# Learned estimates of DFT results for possibly hypothetical materials (not first-principles results)

CuGa$_{5}$Se$_{8}$ (copper gallium selenide) in P-42m, no. 111 by ML-r²SCAN (remark: without LO-TO splitting) => highest-frequency Γ mode without LO–TO splitting 278 1/cm
Lu$_{3}$Si$_{5}$/GaN(0001) Schottky contact by ML-r²SCAN => interface energy E$_{int}$ -0.12 J m⁻²